crystal  space group  system  theory  remark  result
film of orthorhombic SrV<sub>2</sub>O<sub>6</sub>(001) on cubic GaAs(100)  -  -  ML-r²SCAN+rVV10  -  shortest distance across 1.96 Å
Al<sub>2</sub>TiBr<sub>8</sub>  Pnnm  -  ML-r²SCAN+U+rVV10  -  hole density of states mass 14.6 m_e
BaRhBi  P4/nmm  -  ML-DFT-r2SCAN  -  mean sound speed 1.52 km/s
Tm<sub>3</sub>Ru<sub>2</sub>Ge<sub>3</sub>  Cmcm  -  ML-DFT-r2SCAN  -  interband ε2 (1.25 eV) 22.8
CaPd<sub>3</sub>Zn  I4mm  -  ML-DFT-r2SCAN  -  sunlight absorbed by an opaque piece 41.0 %
BaHfTh<sub>2</sub>Si<sub>2</sub>S<sub>11</sub>  P-1  at 300 K  ML-r²SCAN+rVV10  -  tunnelling percent of conductivity 17.8
Pt<sub>3</sub>Sn/diamond(110)  -  -  ML-r²SCAN with HSE06 band edges  this method failed a lab check  hole barrier 1.20 eV
ordered Al<sub>0.25</sub>In<sub>0.75</sub>  R-3m  -  ML-DFT-r2SCAN  -  predicted band gap with spin-orbit coupling 0.00 eV
RaYTe18As12P2  Cc  -  ML-r²SCAN+rVV10 and r²SCAN  -  largest thickness coupling k2 3.29 %
Li<sub>2</sub>CaSiS<sub>4</sub>  I-42m  -  ML-DFT-r2SCAN  -  largest longitudinal e 0.51 C/m²
Ca<sub>2</sub>W<sub>3</sub>S<sub>3</sub>O<sub>8</sub>  C2/m  at 300 K  ML-DFT-r2SCAN  -  frequency below which heat is carried (50%) 36.9 cm-1
LaMnP2  R-3m  -  ML-DFT-r2SCAN  -  lowest plasma frequency 2.06 eV